Estimated by a model fitted to DFT

I-42m Cu2CdSiTe4(103) on I-42d AgAlSe2(103) was studied in ML-r2SCAN+rVV10, where its ideal work of separation (W_sep) equals 0.91 J m⁻².
Ac(100)/WSe₂(0001) was studied in ML-r2SCAN+rVV10 (remark: this method failed a lab check: work of separation), where its ideal work of separation (W_sep) equals 0.99 J m⁻².
Within ML-r2SCAN+rVV10, Sb₂Te(0001)/Nb₃Sn(111) is found to have an ideal work of separation (W_sep) of 2.27 J m⁻².
Pmn21 Cu2HgSiS4(110) on Pnnm RuSb2(010) was studied in ML-r2SCAN+rVV10, where its ideal work of separation (W_sep) equals 0.72 J m⁻².
Within ML-r2SCAN+rVV10, V₃B₂(201)/AgLaOS(001) (remark: this method failed a lab check: work of separation) is found to have an ideal work of separation (W_sep) of 2.27 J m⁻².
Nb₅Si₃(110)/Ir₃Si(001) was studied in ML-r2SCAN+rVV10, where its ideal work of separation (W_sep) equals 5.11 J m⁻².
P63/mmc PdTe(0001) on R-3m Sr3V2O8(01-12) was studied in ML-r2SCAN+rVV10 (remark: this method failed a lab check: work of separation), where its ideal work of separation (W_sep) equals 0.58 J m⁻².
Ag(111)/ScGe₂(021) was studied in ML-r2SCAN+rVV10, where its ideal work of separation (W_sep) equals 1.88 J m⁻².
NdSe(100)/PtSn(101̄0) was studied in ML-r2SCAN+rVV10, where its ideal work of separation (W_sep) equals 1.5 J m⁻².
LaRh₂(110)/MgF₂(100) was studied in ML-r2SCAN+rVV10 (remark: this method failed a lab check: work of separation), where its ideal work of separation (W_sep) equals 0.88 J m⁻².
Within ML-r2SCAN+rVV10, Bi(0001)/K₂O(111) (remark: this method failed a lab check: work of separation) is found to have an ideal work of separation (W_sep) of 0.42 J m⁻².
As(0001)/hexagonal GaN(0001)A was studied in ML-r2SCAN+rVV10 (remark: this method failed a lab check: work of separation), where its ideal work of separation (W_sep) equals 1.52 J m⁻².
hexagonal C(0001)/TiAlN₂(001) [rock salt (100)] was studied in ML-r2SCAN+rVV10, where its ideal work of separation (W_sep) equals 0.71 J m⁻².
RbSmSe₂(101̄4)/CaPtF₆(011̄2) was studied in ML-r2SCAN+rVV10, where its ideal work of separation (W_sep) equals 0.79 J m⁻².
SrN₂O₆(110)/ScPdSb(110) was studied in ML-r2SCAN+rVV10, where its ideal work of separation (W_sep) equals 0.88 J m⁻².
Within ML-r2SCAN+rVV10, Pm-3m PrMg(110) on P63/mmc Ti2InN(10-10) is found to have an ideal work of separation (W_sep) of 1.68 J m⁻².